Surrogate-model predictions

Calculations on a TbMg (100)/V (111) stack with estimated r²SCAN+rVV10 yield a work of separation of 3.2 J/m².

Calculations on a SrSn (111)/ZrB$_{2}$ (10-11) stack with estimated r²SCAN+rVV10 yield a work of separation of 1.7 J/m².

With estimated r²SCAN+rVV10, we obtain for a SmRh (110)/HoRh (110) stack a work of separation of 3.2 J/m².

Calculations on a TmMg (110)/NiSb$_{2}$ (010) stack with estimated r²SCAN+rVV10 yield a work of separation of 2.6 J/m².